Rough figures, taken from calculations and perturbed at random

Si on Al's site next to interstitial N in wurtzite AlN (space group P63mc) was studied in approximate HSE, where its Eb for Si_{Al}¹⁺ + N_{i}¹⁺ → (Si_{Al}–N_{i})²⁺ (energy released on pairing) equals -0.93 eV.
A missing Si atom complexed with a F atom occupying a C lattice site in 4H-silicon carbide was studied in approximate HSE (remark: v_Si can rearrange into a lower defect), where its Eb for F_{C}¹⁺ + v_{Si}⁰ → (F_{C}–v_{Si})¹⁺ (energy released on pairing) equals 4.3 eV.
A Sc atom occupying a Ga lattice site complexed with a C atom occupying a Ga lattice site in gallium(III) nitride was studied in approximate HSE, where its Eb for EF at the CBM (energy released on pairing) equals 0.12 eV.
Within approximate HSE, an interstitial Na atom complexed with a Mg atom occupying a Si lattice site in α-quartz silicon dioxide is found to have an Eb for Mg_{Si}¹⁻ + Na_{i}¹⁺ → (Mg_{Si}–Na_{i})⁰ (energy released on pairing) of 1.71 eV.
Al on Hf's site next to Sr on Hf's site in HfO2 (space group Pca21) was studied in approximate HSE (remark: the host may rearrange around Al_Hf–Sr_Hf(+3); the host may rearrange around Al_Hf(+1); the host may rearrange around Sr_Hf(+2)), where its Eb for Fermi level at the host's own trapped hole's level (energy released on pairing) equals 0.78 eV.